Estimates, from a fitted model

# ML-estimated formation enthalpy [eV per atom]; ML-estimated total thermal conductivity [W/(m K)]; ML-estimated volume modulus [GPa]; ML-estimated average atomic volume [Å³]
LiPt3, -0.36, 55, 202, 14.1
Li2Te3, -0.65, 2.88, 22.5, 27
Co6.6Mo6.4, -0.03, 30.1, 248, 13.0
CdPbO3, -1.1, 4.48, 136, 13.9
Pb2YMg3O7, -2.5, 1.93, 105, 13.2
YIn2, -0.56, 16.1, 63, 25
Ti6F10O7, -3.5, 3.67, 58, 12.7
ZrNb2, -0.05, 16.2, 139, 19.8
Ga4SiO8, -2.5, 7.8, 179, 10.6
BSeBr, -0.34, 4.27, 11.6, 26
PCdSe5, -0.27, 0.90, 25.4, 26
Ga3Sn13Pd3, -0.27, 23.6, 71, 23
Tb2Al, -0.38, 4.77, 56, 26
B2H, -0.02, 23.9, 44.9, 8.8
ordered Cs0.5K0.5F, -2.9, 1.23, 28.5, 23
HfPt2, -1.1, 16.0, 209, 16.8
YBrO, -3.3, 3.88, 42.9, 20
CaH4I2O2, -1.3, 1.26, 19.0, 18.0
Cd2Te6, -0.19, 0.65, 26.3, 32
Al3Ca3N11Sb2Zn4, -0.75, 3.68, 125, 13.1
Mn(PSe3)2, -0.32, 4.31, 26.7, 25
ZnCl6SeO7, -0.49, 1.39, 15.4, 19.9
BeNNa, -0.75, 10.7, 73, 11.5